Estimated by a model fitted to DFT

Formula	Functional	Remark	Interfacial work of separation [J/m²]
cubic Mo3Ga(100)/cubic RuAl(111)	ML-estimated r2SCAN+rVV10	-	5.6
Fm-3m Pd(111) on Fm-3m KH(100)	ML-estimated r2SCAN+rVV10	this method failed a lab check: work of separation	1.6
orthorhombic Nb5B6(010)/trigonal La2O3(0001)	ML-estimated r2SCAN+rVV10	this method failed a lab check: work of separation	2.2
tetragonal FePt(101)/orthorhombic PbBr2(100)	ML-estimated r2SCAN+rVV10	this method failed a lab check: work of separation	0.8
InSe(0001) (P63/mmc)/tetragonal CdAs2(100)	ML-estimated r2SCAN+rVV10	-	0.4
tetragonal BaHCl(001)/tetragonal GeO2(100)	ML-estimated r2SCAN+rVV10	-	0.6
cubic GaN(100)/cubic SiC2N4(100)	ML-estimated r2SCAN+rVV10	-	2.6
cubic Ca(100)/cubic Ir(100)	ML-estimated r2SCAN+rVV10	-	3.6
hexagonal Ti2InN(0001)/cubic TiW(100) [bcc (100)]	ML-estimated r2SCAN+rVV10	-	3.8
cubic YIr2(110)/tetragonal CrO2(110)	ML-estimated r2SCAN+rVV10	-	2.9
ZnF2(110)/Pd(001) interface	ML-estimated r2SCAN+rVV10	this method failed a lab check: a work of adhesion's change between two substrates	0.8
monoclinic CuAl(11-2)/tetragonal CuInSe2(101)	ML-estimated r2SCAN+rVV10	this method failed a lab check: work of separation	1.3